C30H28CuBr8O6S2 (space group P-1, triclinic)
functional: ML-r2SCAN+rVV10 shifted to the HSE06 gap
estimated excess of the optical onset over the energy gap: 0.55 eV

K2SiF6 (space group Fm-3m)
functional: ML-r2SCAN shifted to the HSE06 gap
estimated excess of the optical onset over the energy gap: 0.60 eV

CsK6Tl4InI12 (space group C2/m, monoclinic)
functional: ML-r2SCAN+rVV10 shifted to the HSE06 gap
estimated excess of the optical onset over the energy gap: 0.09 eV

BaAl2Si2O8 (barium aluminum silicate) (space group P21/c, monoclinic)
functional: ML-r2SCAN shifted to the HSE06 gap
estimated excess of the optical onset over the energy gap: 0.98 eV

NaNbOCl4 (space group C2)
functional: ML-r2SCAN+rVV10 shifted to the HSE06 gap
estimated excess of the optical onset over the energy gap: 0.14 eV

ordered Ba0.25Sr0.75TiO3 (space group Pmma, orthorhombic)
functional: ML-r2SCAN shifted to the HSE06 gap
estimated excess of the optical onset over the energy gap: 0.37 eV

In2NiF8 (space group C2/m, monoclinic)
functional: ML-r2SCAN+U+rVV10 shifted to the HSE06 gap
estimated excess of the optical onset over the energy gap: 0.89 eV

CuMgTi(PO4)3 (space group R3c, rhombohedral)
functional: ML-r2SCAN shifted to the HSE06 gap
estimated excess of the optical onset over the energy gap: 0.09 eV

K7TaO6 (space group R3, rhombohedral)
functional: ML-r2SCAN shifted to the HSE06 gap
estimated excess of the optical onset over the energy gap: 0.44 eV

K3Na3Co5H18 (space group P21/c, monoclinic)
functional: ML-r2SCAN shifted to the HSE06 gap
estimated excess of the optical onset over the energy gap: 0.08 eV

La7PrO8F8 (space group C2/m, monoclinic)
functional: ML-r2SCAN shifted to the HSE06 gap + SOC
remark: 4f levels left out
estimated excess of the optical onset over the energy gap: 0.27 eV

Pb2MnV2O8(OCu) (space group P21/m, monoclinic)
functional: ML-r2SCAN+U shifted to the HSE06 gap
estimated excess of the optical onset over the energy gap: 0.12 eV